Surrogate-model predictions

crystal & symmetry & case & functional & migration energy [eV] \\
\hline
SiC & P63mc & Hf interstitial, q = +2, 4H & surrogate r2SCAN & 2.1 \\